formula & symmetry & theory & intensity reflection coefficient at 633 nm [%] \\
\hline
monoclinic Mg$_{28}$Sb$_{2}$Ru$_{3}$Au$_{10}$ & C2/m & ML-r2SCAN & 59.7 \\
orthorhombic Hf$_{3}$WPt$_{2}$Zn$_{2}$Ga & Amm2 & ML-r2SCAN & 51.6 \\
rhombohedral Gd$_{8}$C$_{3}$NSe$_{4}$ & R$\bar{3}$m & ML-r2SCAN & 28.6 \\
monoclinic VNi$_{2}$Ir$_{8}$ & C2/m & ML-r2SCAN & 74.1 \\